Crystal, Symmetry, Case, Theory, Remark, Result
non-crystalline Mg0.52Ga0.48O1.24, -, -, an ML model of a learned potential, -, density 3.66 g/cm³
CuSc7O12, R3, interstitial Cu, ML-r2SCAN with HSE06 band edges, further charges may be stable, transition level above valence band (+1/0) 2.33 eV
Y2Si5, No. 141, -, ML-r²SCAN, -, plasma frequency 3.98 eV
ordered ZnSe0.5S0.5, No. 54, temperature: 300, ML-r2SCAN+rVV10, -, mean lattice thermal conductivity with one isotope of each element at 300 K by the Boltzmann equation in r2SCAN 13.7 W/(m K)
monolayer WSSe (S side down) on Ru(10-11), -, -, ML-r2SCAN+rVV10, -, unrelaxed work of separation 1.58 J/m²
Hf8Sn35Sb5, No. 140, -, ML-PBEsol with spin–orbit coupling, -, resistivity at 300 K 86 μΩ cm
Na2Nb2Ga2C5, No. 99, -, ML-r²SCAN, -, energy of formation -0.08 eV per atom
HfSc4TePdO10, P42nm, -, ML-r²SCAN, -, predicted band gap 0.80 eV
iridium(100)–single-layer WSSe (Se side down) interface, -, -, ML-r2SCAN+rVV10 with HSE06 band edges, this method failed a lab check, electron barrier 1.12 eV
Nb5Ga2P, I4/mcm, -, ML-r²SCAN, -, predicted band gap 0.00 eV
P63/mmc Mg(0001) on R-3m AgScO2(01-12), -, -, ML-r2SCAN+rVV10 with HSE06 band edges, this method failed a lab check, electron barrier 0.86 eV
SrMg2Bi2, No. 164, Te-for-Bi substitution, ML-HSE06, further charges may be stable, transition level above valence band (+1/0) 1.15 eV
Er5Ga3 on 4H-SiC(000-1), -, -, ML-r²SCAN, -, interface energy 1.26 J/m²
lead hafnate/strontium hafnate interface grown on KTaO3(001), -, -, an ML model of a dielectric-dependent hybrid with spin–orbit coupling, this method failed a lab check, hole barrier from the first layer into the second 1.16 eV
LiBe4P3, No. 107, (100) surface plane, ML-r²SCAN, -, ionization potential 4.70 eV
C6H16Cl2N12O, No. 36, -, ML-r2SCAN+rVV10, -, mean electron mass 6.5 electron masses